Estimates for ideal, clean interfaces

Calculations on P6/mmm MgB2(10-10) on Pbcn MgTe2O5(010) with ML-predicted r2SCAN+rVV10 (remark: this method failed a lab check: work of separation) yield a work of separation of 1.58 J/m².

With ML-predicted r2SCAN+rVV10, we obtain for Pnma NaMgF3(101) on Fm-3m LiBr(100) a work of separation of 0.68 J/m².